Neural-network predictions for known or invented materials (not first-principles results).

Formula; Symmetry; System; Functional; Remark; Result
Zn2SnSiP4; P-1, triclinic; Sn_Zn center; ML-hybrid DFT (HSE06); further charges may be stable; transition level above valence band (+1/0) 1.57 eV
P6/mmm TaB2(10-12) on Fm-3m NaI(100), fit 2; -; -; ML-r2SCAN+rVV10 with HSE06 band edges; this method failed a lab check; electron barrier 1.34 eV
amorphous Nb10Se57Ti33; -; -; ML-r2SCAN+rVV10; a learned potential made the glass; formation energy -1.03 eV/atom
amorphous Ti0.64Sr0.36O1.64; -; -; ML-r2SCAN+rVV10; a learned potential made the glass; formation energy -3.38 eV/atom
InAs/Al0.375Ga0.625As0.8125P0.1875 on In0.5625Al0.4375P(001); -; -; ML-HSE06 with spin–orbit coupling; this method failed a lab check; hole barrier from the first layer into the second 0.52 eV
BaAgRu2O8; C2/m, monoclinic; -; ML-hybrid DFT (HSE06); -; predicted band gap 0.06 eV
ZnCl2; Pbca, orthorhombic; (211)-oriented surface; ML-DFT (r2SCAN); -; ionization potential 7.77 eV
Al0.9375Ga0.0625Sb/AlAs on InP(001); -; -; ML-HSE06 with spin–orbit coupling; this method failed a lab check; electron barrier from the first layer into the second -0.27 eV
Co2Pt4CuAu; P4mm, tetragonal; (100)-oriented surface; ML-DFT (r2SCAN); -; surface energy 1.83 J/m²
LiLa6OsI12; R-3, rhombohedral; -; ML-hybrid DFT (HSE06); -; energy of formation -1.53 eV per atom
a-HfO2–crystalline PdW interface; -; -; ML-DFT (r2SCAN); "a learned potential made the glass; this method failed a lab check"; effective work function 4.32 eV
zinc in ruthenium at 900 K; -; -; ML-DFT (r2SCAN); -; free energy of segregation to grain boundaries -0.46 eV
Rh3Ge8; R-3; -; ML-DFT (r2SCAN); -; shear modulus 58 GPa
amorphous Si0.51Zn0.49O1.51; -; -; ML-r2SCAN+rVV10; a learned potential made the glass; density 3.55 g/cm³
Ca3V2Cu2Si4; Immm, orthorhombic; -; ML-DFT (r2SCAN); -; plasma frequency 2.02 eV
double perovskite Sr2ZnUO6; -; -; ML-DFT (r2SCAN); -; hole mass 1.82 m_e
amorphous Pd79Al15Sn6 oxide; -; -; ML-r2SCAN+rVV10; a learned potential made the glass; formation energy -1.28 eV/atom
MnZnS2O8; Cm, monoclinic; -; ML-r2SCAN+U; -; hole mass 6.4 m_e
CuInAgGe; F-43m, cubic; -; ML-DFT (r2SCAN); -; plasma frequency 7.37 eV
cubic SrSe(100) with a TiO2(112) [I4_1/amd] overlayer; -; -; ML-r2SCAN+rVV10 with HSE06 band edges; -; valence offset (film less substrate) -2.94 eV
Ca6Lu2U9Tl12O42; Imma, orthorhombic; -; ML-DFT (r2SCAN); -; electronic permittivity 4.77
SrTiO3; I4/mcm, tetragonal; La_Sr center; an ML model of the study of a defect (r2SCAN, against HSE06's band edges); further charges may be stable; defect's formation energy in mid-gap, under the growth that favours it -1.82 eV
Eu2MgO4; Fd-3m, cubic; -; ML-hybrid DFT (HSE06); -; energy of formation -2.86 eV per atom
CdZnTe2(001)/PdCoO2 interface; -; -; ML-DFT (r2SCAN); -; interface energy -1.42 J/m²
interface between Cu(111) and KMgF3(110) (cubic perovskite type); -; -; ML-r2SCAN+rVV10 with HSE06 band edges; -; electron barrier 3.55 eV
Cs8HfW6O24; P-1, triclinic; -; ML-DFT (r2SCAN); -; mean electron mass 6.4 electron masses
CoTi(NbO4)2; C2; -; ML-r2SCAN+U; -; bulk modulus 185 GPa
amorphous Ge31S69; -; -; ML-r2SCAN+D3; a learned potential made the glass; predicted gap without tail states 2.39 eV
amorphous Hf63Y37 oxide; -; -; ML-r2SCAN+rVV10; a learned potential made the glass; density 7.95 g/cm³
YHf15Ti16Al16; P-3m1, trigonal; -; ML-DFT (r2SCAN); -; shear modulus 74 GPa
ZnRhCuC; Pmmm; (111) surface; ML-DFT (r2SCAN); -; work function 4.82 eV
MgIr3Al2; P4/mmm, tetragonal; -; ML-DFT (r2SCAN); -; energy of formation -0.88 eV per atom